formula & symmetry & theory & workfunction [eV] \\
\hline
Al$_{2}$Ni$_{2}$Y(1 0 0) surface & I4/mmm, no. 139 & ML-r²SCAN & 4.05 \\